Compound	Symmetry	Theory	ΔHf [eV/atom]
Lu2ZnPdO6	R-3, No. 148	ML-r²SCAN	-2.37
CaRe2O8	Imma	ML-r²SCAN+rVV10	-2.16
Zr2Ag	I4/mmm, No. 139	ML-r²SCAN+rVV10	-0.10
BaBi2Pa2S9	I4/mmm, No. 139	ML-r²SCAN+rVV10	-1.39